Estimated by a model fitted to DFT

monoclinic ZrO2 [P2_1/c, #14], boron incorporated on the zirconium sublattice neighboring a copper interstitial
functional: ML-hybrid DFT (HSE06)
association energy for (B_Zr-Cu_i)²⁻ from B_Zr⁻ + Cu_i⁻ (positive = bound): 1.65 eV